Machine-learning estimates, not calculations

## Bi$_2$O$_2$Te (103)/tetragonal BaTiO$_3$ (110) interface
surrogate r2SCAN+rVV10 results
work of separation: 1.1 J/m²

## Pm-3m TbMg(100) on Pbcm CaNb2O4(010)
surrogate r2SCAN+rVV10 results
remark: this method failed a lab check: work of separation
work of separation: 1.6 J/m²